Al5Tl3GaAs9 [P1]
functional: ML-r2SCAN and r2SCAN+rVV10
static dielectric constant κ: 14.3